Formula & Symmetry & Method & Photon energy at which the direct absorption coefficient reaches 10 μm⁻¹ [eV] \\
\hline
K2Pt(CN)6 & P-31m & ML-r2SCAN shifted to the HSE06 gap & 7.50 \\
Ba2 Hf7 O16 & #148 & ML-r2SCAN shifted to the HSE06 gap & 6.44 \\
Ac2MnSO6 & P1 & ML-r2SCAN+U shifted to the HSE06 gap & 4.78 \\
Ag2 Cl12 Mg2 Np1 Pb1 & #74 & ML-r2SCAN+rVV10 shifted to the HSE06 gap & 3.59 \\
Cl12 H8 P2 Pd1 W1 & #186 & ML-r2SCAN+rVV10 shifted to the HSE06 gap & 2.98 \\
Al1 Nb1 O4 & #186 & ML-r2SCAN shifted to the HSE06 gap & 6.11 \\
CsPm4NpCu2I6O6 & Cm & ML-r2SCAN shifted to the HSE06 gap & 4.16 \\
CdGa4Sb4S & P-1 & ML-r2SCAN shifted to the HSE06 gap & 1.95 \\
B4 Cr3 Nd1 O12 & #5 & ML-r2SCAN+U shifted to the HSE06 gap & 5.64 \\
NaBaWN3 & C2/c & ML-r2SCAN shifted to the HSE06 gap & 3.17 \\
Ce3 O16 Si1 Th3 Zr1 & #2 & ML-r2SCAN shifted to the HSE06 gap & 3.98 \\
O4 Ru1 Sb1 & #15 & ML-r2SCAN shifted to the HSE06 gap & 1.81 \\
Ge5H4CuO4 & P41212 & ML-r2SCAN+rVV10 shifted to the HSE06 gap & 3.58 \\
O7 Sn2 Tm2 & #12 & ML-r2SCAN shifted to the HSE06 gap & 5.43 \\
H6 Ir1 Li3 & #62 & ML-r2SCAN shifted to the HSE06 gap & 5.40 \\
C$_{7}$H$_{11}$ClBi$_{2}$OS & #5 & ML-r2SCAN+rVV10 shifted to the HSE06 gap & 3.95 \\
Cu2 F11 K2 Mn1 V1 & #99 & ML-r2SCAN+U shifted to the HSE06 gap & 2.69 \\
Br6 K1 Lu1 Rb2 & #225 & ML-r2SCAN+rVV10 shifted to the HSE06 gap & 6.11 \\
Li2(SH)Br & P21/m & ML-r2SCAN shifted to the HSE06 gap & 6.15 \\
Ba2 Be1 P2 & #36 & ML-r2SCAN+rVV10 shifted to the HSE06 gap & 2.16 \\
Ba1 F12 Ni2 & #1 & ML-r2SCAN+rVV10 shifted to the HSE06 gap & 3.14 \\
C$_{6}$H$_{12}$N$_{10}$O$_{3}$ & #2 & ML-r2SCAN+rVV10 shifted to the HSE06 gap & 5.05 \\
Al1 Au1 Mg2 O4 & #10 & ML-r2SCAN+rVV10 shifted to the HSE06 gap & 3.53 \\
Ac2 O5 Ti1 & #62 & ML-r2SCAN shifted to the HSE06 gap & 5.70 \\
C$_{13}$H$_{21}$NO$_{2}$ & #2 & ML-r2SCAN shifted to the HSE06 gap & 5.75 \\
Ag4 Al1 O8 Rh3 & #166 & ML-r2SCAN shifted to the HSE06 gap & 3.19 \\
Ag1 Bi2 In1 Te5 & #36 & ML-r2SCAN shifted to the HSE06 gap + SOC & 1.24 \\
Rb2 Sb1 Se6 U2 & #12 & ML-r2SCAN+rVV10 shifted to the HSE06 gap & 1.30 \\
Cr1 Li4 Nb3 O16 W4 & #6 & ML-r2SCAN+U shifted to the HSE06 gap & 1.99 \\
RbCsGeSeS2 & P-1 & ML-r2SCAN+rVV10 shifted to the HSE06 gap & 3.92 \\
Al2 Mg1 P4 Si1 & #31 & ML-r2SCAN+rVV10 shifted to the HSE06 gap & 3.71 \\
Ba2 O7 Sr1 Ti2 & #10 & ML-r2SCAN shifted to the HSE06 gap & 4.38 \\